Compound & Theory & Remark & Result \\
\hline
In solute in Ir at 450 K & ML-DFT (r2SCAN) & - & free energy change per solute atom on segregation from the bulk to grain boundaries -0.82 eV \\
Hf47Ge21Sb24Se8 glass & ML-r2SCAN+rVV10 & a learned potential made the glass & modulus of elasticity 82 GPa \\